Machine-learning estimates, not calculations

| formula | functional | remark | W_sep [J m⁻²] |
|---|---|---|---|
| cubic PrB₆(111)/hexagonal Na₃As(10-10) interface | estimated r2SCAN+rVV10 | this method failed a lab check: work of separation | 0.55 |